compound & space group & method & ε_2^inter(2 eV) \\
\hline
ScTi5N3 & C2/m & ML-DFT-r2SCAN & 15.9 \\
Ca9Mo4Ni & P63/mmc & ML-DFT-r2SCAN & 13.3 \\
AgMgPd & P-62m & ML-DFT-r2SCAN & 7.2 \\
HfInRh2 & P4/mmm & ML-DFT-r2SCAN & 16.9 \\